These calculated values have been blurred a little, so none is exact.

[approximate r2SCAN meta-GGA] The E_mig for 3D diffusion for nitrogen hopping between interstitial positions in corundum Al2O3 (charge state +3) (remark: r2SCAN's barrier changed by +0.36 eV from the smaller supercell to the larger, so it may not be converged in the cell's size) is 3.25 eV.
The short answer is that the approximate r2SCAN meta-GGA E_mig for 3D diffusion for vacancy-mediated tin diffusion on the germanium sublattice in diamond-cubic Ge (charge state -1, unpaired electrons: 1) (remark: At the lowest form or the saddle a carrier is only weakly bound, and spreads over much of the supercell; The program warned of excitonic_instability at the lowest form or on the highest hop, so an electronic state may not be the lowest) is about 1.43 eV.
With approximate HSE06 hybrid DFT, the E_mig for 3D diffusion for sodium hopping between interstitial positions in fluorite-type CaF2 (charge state +1) is about 2.3 eV.
For palladium hopping between interstitial positions in rhombohedral FOY (charge state 0), approximate HSE06 hybrid DFT gives the E_mig within the (0 0 1) plane as 1.2 eV.
Q: What is the approximate HSE06 hybrid DFT E_mig for 3D diffusion for arsenic hopping between interstitial positions in zinc-blende CdTe (charge state +1)? A: about 0.6 eV.
Result for Pt migration by the interstitial mechanism in ZrSiO4 (I41/amd, zircon-type, charge 0), approximate HSE06 hybrid DFT level, E_mig along [0 0 1]: about 0.74 eV.
For a system consisting of palladium hopping between interstitial positions in α-quartz GeO2 (charge state 0), the approximate r2SCAN meta-GGA E_mig along [0 0 1] is about 0.22 eV.
In the approximate r2SCAN meta-GGA description of boron hopping between interstitial positions in 4H-CSi (charge state +3), the E_mig within the (0 0 1) plane is about 1.43 eV.
When S migration by the interstitial mechanism in SrTiO3 (I4/mcm, tetragonal, charge 0) is treated with approximate HSE06 hybrid DFT, the E_mig for 3D diffusion is 0.77 eV.
Entry for vacancy-mediated tin diffusion on the silicon sublattice in 4H-CSi (charge state 0, unpaired electrons: 2): approximate HSE06 hybrid DFT E_mig within the (0 0 1) plane = about 5.8 eV.
Entry for vacancy-mediated strontium diffusion on the germanium sublattice in rutile GeO2 (charge state -6) (remark: The guest and the vacancy have formal charges of one sign, so they may repel, and be kept together only by the definition): approximate HSE06 hybrid DFT E_mig along [1 1 0] = 2.2 eV.
The E_mig for 3D diffusion obtained with approximate r2SCAN meta-GGA for zinc hopping between interstitial positions in bixbyite O3Sc2 (charge state 0) is 0.93 eV.
In this work, the E_mig within the (0 0 1) plane for zinc hopping between interstitial positions in 4H-CSi (charge state +2) at the approximate HSE06 hybrid DFT level is about 1.7 eV.
At the approximate HSE06 hybrid DFT level, the E_mig for 3D diffusion for H migration by the interstitial mechanism in Sc2O3 (Ia-3, bixbyite, charge -1) is 2.61 eV.
